Machine-learning estimates, not calculations

- monoclinic HfO$_{2}$ in #14, (Ni$_{i}$ + Mg$_{Hf}$) complex: ML-predicted HSE06 (remark: shallow levels aren't counted) transition level ε(-/2-) measured from the VBM 3.9 eV